Output of a DFT surrogate for known or invented materials (not simulated directly):

## Sc15Al3Zn2Co20F10 (space group P-3m1, trigonal)
ML-DFT-r2SCAN results
remark: without LO-TO splitting
highest Γ-point phonon frequency: 442 1/cm